One indium and one zirconium atom with their lattice sites swapped in InNZr3 (space group Pm-3m) (charge: 0) was studied in ML-r2SCAN, where its formation energy of a close antisite pair equals 2.52 eV.

Within ML-r2SCAN, Ta and N on each other's sites in AgTaN2 (space group I-42d) (charge: 0) is found to have a formation energy of a close antisite pair of 9.80 eV.

Os and V on each other's sites in VOs (space group Cmmm) (charge: 0) was studied in ML-r2SCAN, where its formation energy of a close antisite pair equals 1.32 eV.

Mn and P on each other's sites in NbMnP2 (space group Pnma) (charge: 0) was studied in ML-r2SCAN, where its formation energy of a close antisite pair equals 3.31 eV.

One calcium and one barium atom with their lattice sites swapped in Ba2Bi3Ca2Hg2Sn (space group Cmc21) (charge: 0) was studied in ML-r²SCAN+rVV10, where its formation energy of a close antisite pair equals 0.22 eV.

Within ML-r²SCAN+rVV10, one gold and one antimony atom with their lattice sites swapped in AuBaSb (space group P63/mmc) (charge: 0) is found to have a formation energy of a close antisite pair of 1.78 eV.

One arsenic and one palladium atom with their lattice sites swapped in AsMg2Pd9 (space group P4/mmm) (charge: 0) was studied in ML-r2SCAN, where its formation energy of a close antisite pair equals 0.99 eV.

Within ML-r2SCAN, one zinc and one barium atom with their lattice sites swapped in BaCuZn2 (space group R-3m) (charge: 0) is found to have a formation energy of a close antisite pair of 2.89 eV.

Within ML-r2SCAN, one arsenic and one terbium atom with their lattice sites swapped in As4STb5 (space group I4/m) (charge: 0) is found to have a formation energy of a close antisite pair of 8.65 eV.

One yttrium and one silicon atom with their lattice sites swapped in X1 phase yttrium oxyorthosilicate (charge: 0) was studied in ML-r2SCAN, where its formation energy of a close antisite pair equals 4.74 eV.

Within ML-r2SCAN, one iron and one strontium atom with their lattice sites swapped in FeO5Sr4 (space group C2/m) (charge: 0) is found to have a formation energy of a close antisite pair of 2.74 eV.

One cerium and one hafnium atom with their lattice sites swapped in CeHf2N4 (space group Pnma) (charge: 0) was studied in ML-r2SCAN, where its formation energy of a close antisite pair equals 0.43 eV.

Within ML-r²SCAN+rVV10, one barium and one silver atom with their lattice sites swapped in Ag2BaPa2S7 (space group I4/mmm) (charge: 0) is found to have a formation energy of a close antisite pair of 1.85 eV.

Within ML-r2SCAN, one cobalt and one thorium atom with their lattice sites swapped in C2CoTh (space group Cc) (charge: 0) is found to have a formation energy of a close antisite pair of 7.44 eV.

Within ML-r2SCAN, one iridium and one strontium atom with their lattice sites swapped in Ir2P2Sr (space group Pnma) (charge: 0) is found to have a formation energy of a close antisite pair of 5.22 eV.

One indium and one molybdenum atom with their lattice sites swapped in In6MoO12 (space group R-3) (charge: 0) was studied in ML-r2SCAN, where its formation energy of a close antisite pair equals 1.06 eV.

One gallium and one aluminum atom with their lattice sites swapped in Al7Ga2O8Te (space group Ima2) (charge: 0) was studied in ML-r2SCAN, where its formation energy of a close antisite pair equals 1.18 eV.

One oxygen and one sulfur atom with their lattice sites swapped in Ho2OS2 (space group P21/c) (charge: 0) was studied in ML-r2SCAN, where its formation energy of a close antisite pair equals 2.50 eV.

Within ML-r2SCAN, Sb and Zr on each other's sites in Zr6InSb2 (space group P-62m) (charge: 0) is found to have a formation energy of a close antisite pair of 3.09 eV.

Within ML-r2SCAN, B and H on each other's sites in B6N6H10 (space group C2/c) (charge: 0) is found to have a formation energy of a close antisite pair of 2.61 eV.

Within ML-r²SCAN+rVV10, one phosphorus and one magnesium atom with their lattice sites swapped in CsMg4P3 (space group R-3m) (charge: 0) is found to have a formation energy of a close antisite pair of 4.30 eV.

Within ML-r2SCAN, Ca and La on each other's sites in LaCa4 (space group I4/mmm) (charge: 0) is found to have a formation energy of a close antisite pair of 0.07 eV.

Zn and Ni on each other's sites in NiHfZn2 (space group Cmcm) (charge: 0) was studied in ML-r2SCAN, where its formation energy of a close antisite pair equals 0.70 eV.

One tungsten and one lithium atom with their lattice sites swapped in Al3As2Li2W2Zn13 (space group P4mm) (charge: 0) was studied in ML-r2SCAN, where its formation energy of a close antisite pair equals 1.87 eV.

Mo and W on each other's sites in WMoS4 (space group P-6m2) (charge: 0) was studied in ML-r²SCAN+rVV10, where its formation energy of a close antisite pair equals -0.07 eV.

One gallium and one carbon atom with their lattice sites swapped in CGaMnMo (space group P-6m2) (charge: 0) was studied in ML-r2SCAN, where its formation energy of a close antisite pair equals 2.64 eV.

Within ML-r2SCAN, one germanium and one rhodium atom with their lattice sites swapped in rhodium monogermanide (space group Pm-3m) (charge: 0) is found to have a formation energy of a close antisite pair of 1.54 eV.

Within ML-r2SCAN, one strontium and one bismuth atom with their lattice sites swapped in Bi3N2Sr9 (space group P-3m1) (charge: 0) is found to have a formation energy of a close antisite pair of 3.65 eV.

One francium and one sulfur atom with their lattice sites swapped in Al5FrS8 (space group C2/m) (charge: 0) was studied in ML-r²SCAN+rVV10, where its formation energy of a close antisite pair equals 6.46 eV.

One hafnium and one strontium atom with their lattice sites swapped in HfO3Sr2 (space group Immm) (charge: 0) was studied in ML-r²SCAN+U, where its formation energy of a close antisite pair equals 3.25 eV.

Within ML-r2SCAN, one fluorine and one nitrogen atom with their lattice sites swapped in strontium nitride fluoride (space group Fd-3m) (charge: 0) is found to have a formation energy of a close antisite pair of 1.02 eV.

One tin and one tellurium atom with their lattice sites swapped in CrSnTe (space group P4/nmm) (charge: 0) was studied in ML-r2SCAN, where its formation energy of a close antisite pair equals 1.29 eV.